Machine-learning estimates, not calculations

Calculations on the Fe_Al-Hf_Al complex in α-Al2O3 with surrogate HSE06 yield a binding energy (positive if they attract) (between neutral defects) of 3.53 eV. With ML-HSE06, we obtain for a C interstitial paired with an O_i interstitial in alpha-quartz SiO2 in P3221 a defect-pair binding energy for C_i(+1) + O_i(0) → C_i–O_i(+1) of 3.32 eV. Calculations on substitutional Fe on the Al site paired with Ba occupying one La site at nearest-neighbour distance in rhombohedral LaAlO3 in R-3c with ML-HSE06 yield a binding energy (positive if they attract) (Ba_La(-1) + Fe_Al(+2) → Ba_La–Fe_Al(+1)) of 0.47 eV. Calculations on a Sb_C substitution next to a C atom at an interstitial site in 4H-SiC with ML-HSE06 yield a binding energy associated with Sb_C(+1) + C_i(+1) → Sb_C–C_i(+2) of -0.01 eV. With ML-estimated HSE06, we obtain for the La_Ga-O_i pair in crystalline InGaZnO4, with Ga and Zn ordered in rows a complex binding energy, La_Ga(+1) + O_i(+1) → La_Ga–O_i(+2) of 0.42 eV. With ML-predicted HSE06, we obtain for a complex of an interstitial Cl atom and one Sr atom in place of a host La atom at nearest-neighbour separation in hexagonal La2O3 in P-3m1 a charge-conserving binding energy for Sr_La(-1) + Cl_i(-1) → Sr_La–Cl_i(-2) of 0.22 eV. Calculations on the P_Zr-P_Zr complex in m-ZrO2 with ML-HSE06 yield a neutral-state association energy of 1.92 eV. Calculations on one P atom in place of a host Cd atom as a nearest neighbour of Fe at a site normally held by Cd in zinc-blende CdTe with ML-estimated HSE06 yield a neutral-state association energy of 0.17 eV. With surrogate HSE06, we obtain for Li substituting for W next to a single O interstitial in bulk 2H-WS2 a binding energy (positive if they attract) (Li_W(-3) + O_i(0) → Li_W–O_i(-3)) of 0.59 eV. With surrogate HSE06, we obtain for the Ga_Al-H_i pair in wurtzite AlN a binding energy of the -1 complex of 0.06 eV. Calculations on one Sn atom in place of a host Sr atom and the N_O substitutional defect side by side in tetragonal SrTiO3 in I4/mcm with estimated HSE06 yield a binding energy with the Fermi level at mid-gap of 0.49 eV. With ML-estimated HSE06, we obtain for a nearest-neighbor pair of an extra, interstitial H atom and a F_i interstitial in cubic InP in F-43m a binding energy, neutral complex from neutral partners of 2.02 eV. Calculations on Ba on B's site next to Sn on B's site in bulk hexagonal BN with ML-predicted HSE06 yield a reaction energy gain for Ba_B(-1) + Sn_B(0) → Ba_B–Sn_B(-1) of 0.79 eV. With surrogate HSE06, we obtain for Mo on Zr's site next to N on O's site in zircon-type ZrSiO4 a binding energy of the pair in charge state +3 of -0.35 eV. With estimated HSE06, we obtain for interstitial Ni next to an extra, interstitial Ni atom in bulk 2H-WSe2 a binding energy of the 0 complex of 0.11 eV. With surrogate HSE06, we obtain for the nearest-neighbour pair of one F atom in place of a host P atom and the Cl-on-P substitution in zinc-blende GaP in F-43m a binding energy (positive if they attract) (Cl_P(+2) + F_P(+2) → Cl_P–F_P(+4)) of -0.95 eV. Calculations on a Fe atom occupying an In site next to a H_i interstitial in bixbyite In2O3 with ML-estimated HSE06 yield a reaction energy gain for Fe_In(-1) + H_i(+1) → Fe_In–H_i(0) of 0.79 eV. With ML-predicted HSE06, we obtain for Mn at an interstitial site with substitutional Ti on the Si site as its nearest neighbour in β-Si3N4 a binding energy (attraction positive) for Ti_Si(-1) + Mn_i(0) → Ti_Si–Mn_i(-1) of 0.89 eV. With ML-HSE06, we obtain for Si on the B sublattice with substitutional Ti on the B site as its nearest neighbour in zinc-blende BAs a binding energy (positive if they attract) (Si_B(+1) + Ti_B(+1) → Si_B–Ti_B(+2)) of -0.34 eV. Calculations on a F atom occupying an O site paired with Ta substituting for Sn in α-SnO with ML-HSE06 yield a fixed-charge binding energy (q = +2) of -0.3 eV. With ML-HSE06, we obtain for the Cl_O-N_i complex in monoclinic Ga2O3 a defect-pair binding energy for Cl_O(+1) + N_i(+1) → Cl_O–N_i(+2) of -0.82 eV. Calculations on Re on Hf's site next to interstitial H in monoclinic HfO2 with surrogate HSE06 yield a binding energy for Re_Hf(-1) + H_i(-1) → Re_Hf–H_i(-2) of 0.25 eV. With estimated HSE06, we obtain for the Ga_Zn-F_i pair in wurtzite ZnO a pair binding energy for a Fermi level at the conduction band's bottom of 0.64 eV. With surrogate HSE06, we obtain for a Cl_N substitution paired with substitutional magnesium on the gallium sublattice in wurtzite GaN a binding energy, neutral complex from neutral partners of 4.14 eV.